# Properties predicted by machine learning for possibly hypothetical materials (not first-principles results)

Ta2Mo2O11(0001) slab (R-3m, #166) by ML-r2SCAN+rVV10 -> ionization energy 9.10 eV
GeSi11C12(001) slab (Pm, #6) by ML-r²SCAN -> ionization energy 5.52 eV
LiSbSe2(110) slab (Fd-3m, #227) by ML-r2SCAN+rVV10 -> ionization energy 4.86 eV
ZnGaO3 (P-1), (001) surface by ML-r²SCAN -> ionization energy 6.59 eV
BaBSbO5(10-10) slab (P3121, #152) by ML-r2SCAN+rVV10 -> ionization energy 6.61 eV
Ga3MoO6(001) slab (P21/m, #11) by ML-r2SCAN+U+rVV10 -> ionization energy 5.83 eV
Gd3Y2Sb2N3(010) slab (Cmc21, #36) by ML-r²SCAN -> ionization energy 3.99 eV
SnSb8Te6Se7(001) slab (P-1, #2) by ML-r2SCAN+rVV10 -> ionization energy 5.06 eV
Eu2P2S6 (R-3m), (01-18) surface by ML-r2SCAN+rVV10 -> ionization energy 4.36 eV
Li2BeCl4(211) slab (Pm-3n, #223) by ML-r2SCAN+rVV10 -> ionization energy 7.68 eV
Y2GeS4 (Pnma), (001) surface by ML-r2SCAN+rVV10 -> ionization energy 5.81 eV
Tl2NpTe3(111) slab (C2/m, #12) by ML-r2SCAN+rVV10 -> ionization energy 4.65 eV
ordered GeTe0.25Se0.75(110) slab (Pmn21, #31) by ML-r2SCAN+rVV10 -> ionization energy 4.80 eV
bismuth trioxide (Bi2O3) (Pbcn, #60), (100) face by ML-r²SCAN -> ionization energy 5.09 eV
phenyl cyanide (C7H5N) (Fddd, #70), (111) face by ML-r²SCAN -> ionization energy 5.48 eV
ScSCl(001) slab (Pmmn, #59) by ML-r2SCAN+D4 -> ionization energy 7.13 eV